Within ML-r²SCAN+rVV10, amorphous Ge0.51Si0.49O0.49N (remark: a learned potential made the glass) is found to have an energy of formation of -1.15 eV atom⁻¹.